| Compound | Symmetry | Case | Theory | Remark | Result |
|---|---|---|---|---|---|
| gold | P6_3/mmc | Lu in dilute solid solution | ML-DFT (r2SCAN) | - | heat of solution from its element -2.45 eV |
| CdZnSe2 | P-1 | H interstitial defect, at the allowed chemical potentials that minimize its formation energy | ML-r²SCAN+rVV10 with HSE06 band edges | further charges may be stable | formation energy with Fermi level in mid gap 1.59 eV |
| 3C-metallic silver | - | Bi in dilute solid solution | ML-DFT (r2SCAN) | - | heat of solution from its element 0.58 eV |
| Al3Ta on amorphous Al2O3 with 4.5 O/nm² between them | - | - | ML-DFT (r2SCAN) | a learned potential made the glass | unrelaxed work of separation 2.17 J/m² |